ML-r²SCAN predicts that CoHf2N4Ti [Cmcm] has a Drude plasma frequency of 1.9 eV.
ML-r2SCAN+rVV10 with HSE06 band edges gives a Pb(100) contact to 1L-SnS2 (remark: this method failed a lab check) an n-type Schottky barrier height of 0.2 eV.
ML-r²SCAN gives a (001)-oriented CoMn6Pt surface [P4/mmm] a surface formation energy of 1.9 J/m².
ML-r²SCAN predicts that B2N4ScY [R-3m] (at T = 300 K) has a lattice thermal conductivity κ_pure of isotopically pure material of 21 W/(m K).
ML-r2SCAN+rVV10 gives C10H16BrN3 [Cc] an electron band mass of 7 m₀.
ML-r2SCAN with HSE06's shift gives non-crystalline Ta2O5–La2O3–In2O3–Nb2O5 (40 mol% Ta2O5, 27 mol% La2O3, 23 mol% In2O3, 10 mol% Nb2O5) (remark: a learned potential made the glass; this method failed a lab check) a predicted Tauc bandgap E_g of 4.6 eV.
ML-r²SCAN predicts that Al3ClLaO8Ta [P-3m1] has an electron band mass of 1.8 m₀.
ML-r2SCAN with HSE06's shift gives non-crystalline La2O3–HfO2 (77 mol% La2O3, 23 mol% HfO2) (remark: a learned potential made the glass; this method failed a lab check) a predicted Tauc bandgap E_g of 5.0 eV.
ML-r²SCAN gives LaRhS3 [Pnma] an E_f of -1.6 eV atom⁻¹.
ML-r2SCAN+rVV10 predicts that a PdTe2 contact to 1L-SnSe2 has a work per unit area to rigidly separate the interface of 0.3 J/m².
ML-HSE gives the N self-interstitial (N_i) in LiN3Zr2 [Immm] (remark: further charges may be stable) a transition level ε(0/1−) measured from the VBM of 1.1 eV.
ML-HSE predicts that CaMnO4Sn [Imma] has an ε_∞ of 3.4.